Surrogate-model predictions

Crystal; Space group; System; Method; Remark; Result
c-boron nitride; -; Mg at the B position next to a B vacancy; ML-estimated HSE06; shallow levels aren't counted; (2-/3-) defect level below the bottom of the conduction band 2.18 eV
α-Al2O3; R-3c; Cl on O's site next to Mo on Al's site; surrogate HSE06; shallow levels aren't counted; (-/2-) defect level below the bottom of the conduction band 0.48 eV
rock-salt magnesium oxide; Fm-3m; migration of the Fe interstitial, 3+ charge state; ML-estimated HSE06; -; migration barrier 0.86 eV
low quartz (silica); -; F at the O position next to Li in an interstitial position; estimated HSE06; shallow levels aren't counted; (0/2-) defect level above the top of the valence band 7.66 eV
CuAu-I ordered In0.5Ga0.5As; P-4m2; Ta at the In position next to Te at the As position, ordered alloy; surrogate HSE06; shallow levels aren't counted; (2+/+) defect level above the top of the valence band 0.12 eV
InGaZnO4; P2/m; Zn on Ga's site next to interstitial Mn, an ordered alloy; ML-HSE06; -; pairing energy (EF = Ev + Eg/2, positive means attraction) 1.33 eV
m-hafnium oxide; -; C at the Hf position next to Mn in an interstitial position; ML-estimated HSE06; -; pairing energy (C_Hf^{0} + Mn_i^{3+} -> (C_Hf–Mn_i)^{3+}, positive means attraction) 2.52 eV
wurtzite aluminum nitride; P63mc; As at the N position next to Sn at the Al position; ML-HSE06; shallow levels aren't counted; (4+/3+) defect level above the top of the valence band 0.04 eV
diamond cubic silicon; Fd-3m; Co in an interstitial position next to vanadium in an interstitial position; ML-estimated HSE06; -; pairing energy (p-type limit, EF = Ev, positive means attraction) -0.37 eV
wurtzite gallium nitride; -; Hf at the Ga position next to Sn at the Ga position; estimated HSE06; -; pairing energy (Hf_Ga^{+} + Sn_Ga^{+} + e⁻ -> (Hf_Ga–Sn_Ga)^{+}, positive means attraction) -0.33 eV
ordered Hf0.5Zr0.5O2; Pc; As at the Hf position next to Mn in an interstitial position, ordered alloy; ML-HSE06; shallow levels aren't counted; (0/-) defect level above the top of the valence band 4.04 eV
4H-silicon carbide; P63mc; Ga at the Si position next to S at the Si position; ML-HSE06; -; pairing energy (Ga_Si^{-} + S_Si^{+} -> (Ga_Si–S_Si)^{0}, positive means attraction) 0.62 eV
zircon-type hafnium silicate; I41/amd; migration of the Mn interstitial, neutral charge state; ML-predicted r²SCAN; -; migration barrier 0.49 eV
bixbyite indium oxide; Ia-3; migration of the Al interstitial, 1+ charge state; surrogate r²SCAN; -; migration barrier 1.48 eV
β-silicon nitride; -; Ba at the Si position next to Sn at the Si position; surrogate HSE06; shallow levels aren't counted; (2+/+) defect level above the top of the valence band 0.07 eV
wurtzite ZnO; P63mc; Ga on Zn's site next to Sn on Zn's site; ML-HSE06; -; pairing energy (Ga_Zn^{+} + Sn_Zn^{+} + e⁻ -> (Ga_Zn–Sn_Zn)^{+}, positive means attraction) -0.05 eV
C; Fd-3m; F on C's site next to Ge on C's site; surrogate HSE06; shallow levels aren't counted; (2+/+) defect level above the top of the valence band 0.91 eV
zinc-blende Si0.5Ge0.5; F-43m; Sc at the Si position next to F in an interstitial position, ordered alloy; surrogate HSE06; -; pairing energy (Sc_Si^{-} + F_i^{+} -> (Sc_Si–F_i)^{0}, positive means attraction) 0.79 eV
bixbyite yttrium oxide; Ia-3; migration of the S interstitial, 2- charge state; ML-predicted HSE06; -; migration barrier 1.62 eV
BeO; P63mc; Fe migration by the vacancy mechanism, wurtzite, on Be's site, paired with a vacancy of Be, charge -4; ML-predicted r²SCAN; -; migration barrier 2.06 eV
rutile titanium dioxide; P42/mnm; migration of the Fe interstitial, 2+ charge state; ML-r²SCAN; -; migration barrier 1.26 eV
m-zirconia; -; Sn at the Zr position next to Mn in an interstitial position; ML-estimated HSE06; -; pairing energy (Sn_Zr^{2-} + Mn_i^{-} -> (Sn_Zr–Mn_i)^{3-}, positive means attraction) -0.02 eV
β-gallium oxide; C2/m; Mg at the Ga position next to Co in an interstitial position; estimated HSE06; shallow levels aren't counted; (2+/+) defect level above the top of the valence band 0.32 eV
zircon-type ZrSiO4; -; La at the Zr position next to Mn at the Si position; ML-predicted HSE06; -; pairing energy (p-type limit, EF = Ev, positive means attraction) 0.19 eV
zinc-blende indium phosphide; F-43m; V_In-mediated Nb_In diffusion, 1- charge state; ML-estimated HSE06; -; migration barrier 1.84 eV